Surrogate-model predictions

estimated HSE06 predicts that the complex formed by a Sb dopant on a Ga site and the vanadium interstitial in β-Ga$_2$O$_3$ (space group C2/m) has a binding energy E$_b$ (neutral pair from neutral constituents, energy cost of separating the pair) of 0.54 eV.
surrogate HSE06 gives the complex formed by a Ca dopant on an In site and a Zr dopant on an In site in bixbyite In$_2$O$_3$ a binding energy E$_b$ (Ca$_{\mathrm{In}}^{-}$ + Zr$_{\mathrm{In}}^{+}$ → (Ca$_{\mathrm{In}}$-Zr$_{\mathrm{In}}$)$^{0}$, energy cost of separating the pair) of 0.54 eV.
surrogate HSE06 predicts that the complex formed by a Ba dopant on a Ga site and a Sr dopant on a Ga site in CuAu-I ordered In$_{0.5}$Ga$_{0.5}$As (space group P$\bar{4}$m2) (long-range-ordered alloy) has a binding energy E$_b$ (Ba$_{\mathrm{Ga}}^{-}$ + Sr$_{\mathrm{Ga}}^{-}$ → (Ba$_{\mathrm{Ga}}$-Sr$_{\mathrm{Ga}}$)$^{2-}$, energy cost of separating the pair) of -0.19 eV.
estimated HSE06 gives the complex formed by a S dopant on a N site and the Na interstitial in wurtzite GaN (space group P6$_3$mc) a binding energy E$_b$ (S$_{\mathrm{N}}^{+}$ + Na$_{\mathrm{i}}^{+}$ → (S$_{\mathrm{N}}$-Na$_{\mathrm{i}}$)$^{2+}$, energy cost of separating the pair) of -0.42 eV.
ML-estimated HSE06 predicts that the complex formed by a Be dopant on a B site and the Cl interstitial in cubic BAs has a binding energy E$_b$ (Be$_{\mathrm{B}}^{-}$ + Cl$_{\mathrm{i}}^{0}$ → (Be$_{\mathrm{B}}$-Cl$_{\mathrm{i}}$)$^{-}$, energy cost of separating the pair) of 0.57 eV.
estimated HSE06 predicts that the complex formed by a Sc dopant on a Si site and the H interstitial in 4H-SiC (space group P6$_3$mc) has a binding energy E$_b$ (Sc$_{\mathrm{Si}}^{-}$ + H$_{\mathrm{i}}^{+}$ → (Sc$_{\mathrm{Si}}$-H$_{\mathrm{i}}$)$^{0}$, energy cost of separating the pair) of 1.69 eV.
ML-estimated HSE06 gives the complex formed by an As dopant on an O site and a Ti dopant on a Hf site in ferroelectric orthorhombic HfO$_2$ a binding energy E$_b$ (As$_{\mathrm{O}}^{+}$ + Ti$_{\mathrm{Hf}}^{0}$ → (As$_{\mathrm{O}}$-Ti$_{\mathrm{Hf}}$)$^{+}$, energy cost of separating the pair) of 1.05 eV.
estimated HSE06 gives C on O's site next to Sb on Sn's site in rutile SnO2 (space group P42/mnm) a binding energy E$_b$ (n-type limit, E$_F$ = E$_c$, energy cost of separating the pair) of 0.91 eV.
surrogate HSE06 predicts that the complex formed by a C dopant on an As site and the F interstitial in ZB GaAs has a binding energy E$_b$ (neutral pair from neutral constituents, energy cost of separating the pair) of 1.14 eV.
ML-estimated HSE06 predicts that the complex formed by a Re dopant on a Zn site and the Li interstitial in cubic ZnTe has a binding energy E$_b$ (neutral pair from neutral constituents, energy cost of separating the pair) of 1.03 eV.
ML-estimated HSE06 predicts that the complex formed by a Mg dopant on a Zr site and a native O interstitial in monoclinic ZrO$_2$ (space group P2$_1$/c) has a binding energy E$_b$ (Mg$_{\mathrm{Zr}}^{0}$ + O$_{\mathrm{i}}^{+}$ → (Mg$_{\mathrm{Zr}}$-O$_{\mathrm{i}}$)$^{+}$, energy cost of separating the pair) of 1.31 eV.
surrogate HSE06 predicts that the complex formed by a Na dopant on a Cu site and a Si dopant on a Cu site in cuprite Cu$_2$O has a binding energy E$_b$ (E$_F$ = E$_v$ + E$_g$/2, energy cost of separating the pair) of 0.26 eV.
ML-predicted HSE06 gives the complex formed by a N dopant on an O site and the Co interstitial in periclase (MgO) a binding energy E$_b$ (N$_{\mathrm{O}}^{+}$ + Co$_{\mathrm{i}}^{2+}$ → (N$_{\mathrm{O}}$-Co$_{\mathrm{i}}$)$^{3+}$, energy cost of separating the pair) of 0.49 eV.
ML-HSE06 gives the complex formed by an As dopant on an O site and a Si dopant on an Al site in α-Al$_2$O$_3$ (space group R$\bar{3}$c) a binding energy E$_b$ (As$_{\mathrm{O}}^{4+}$ + Si$_{\mathrm{Al}}^{+}$ → (As$_{\mathrm{O}}$-Si$_{\mathrm{Al}}$)$^{5+}$, energy cost of separating the pair) of -0.94 eV.
surrogate HSE06 predicts that the complex formed by the Cl interstitial and the Co interstitial in calcium fluoride (CaF$_2$) (space group Fm$\bar{3}$m) has a binding energy E$_b$ (neutral pair from neutral constituents, energy cost of separating the pair) of 3.5 eV.
surrogate HSE06 gives interstitial H next to interstitial Ni in wurtzite ZnO (space group P63mc) a binding energy E$_b$ (H$_{\mathrm{i}}^{+}$ + Ni$_{\mathrm{i}}^{0}$ → (H$_{\mathrm{i}}$-Ni$_{\mathrm{i}}$)$^{+}$, energy cost of separating the pair) of 0.25 eV.